Estimates, from a fitted model

# ML-estimated total thermal conductivity [W/m·K]
HfHg₃ intermetallic (space group Cmcm, No. 63): 18
GaNd2CuCoO7: 2.7
Ti0.7163Mg0.0377Zr0.274Al0.972: 24
Eu2Ge2S7: 1.5
Ca2.88Fe0.12Al2Si3O12H0.28: 5.8
Cs₀.₉₂Rb₀.₀₈Cl (cesium rubidium chloride): 0.69
CaMo₀.₉₆W₀.₀₄O₄ (calcium molybdenum tungsten oxide): 3.6
Cu₀.₆₈Ag₀.₃AsTe₁.₃Se₀.₇: 0.8
GdSbSe2O: 1.5
Cu₂Er₂Sn intermetallic: 20
Pr₅In₂Sb₆ (praseodymium indium antimonide): 5.5
SrSb2Ni2 (space group P-3m1): 21
HfTe₃Ni: 1.6
CuBiSeCl₂ (space group Cmcm, No. 63): 0.8
Dy₂O₂(SeO₄): 3.4
CeMg2P2: 3.5
LuInAg intermetallic: 24
NdMg₂Bi₂ intermetallic: 3.7
Fe₀.₁₀₃₂Co₀.₉₂₈₈Nb₃S₆ (iron cobalt niobium sulfide): 3.2
RbYF4 (space group I41/a): 2.5
NbKOBr4: 0.60
Hg3S2Te6: 0.52
Nd6RhBi2: 2.0
YbRhP (ytterbium rhodium phosphide): 7.3
CaMg₃(SiO₃)₄: 3.9
LiZrS₂ (lithium zirconium sulfide) (space group R3̄m, No. 166): 15
TiPtP (titanium platinum phosphide): 5.3
CoMoP (cobalt molybdenum phosphide): 9
KYW₁.₈₄Os₀.₁₆O₈: 2.9
Ti₁.₀₀₇S₁.₉₅Mn₀.₀₅: 4.7
In₂Pt₀.₉₄Ir₀.₀₆ intermetallic: 58
Li₁.₂Ag₀.₈MoCl₄ (lithium silver molybdenum chloride): 0.9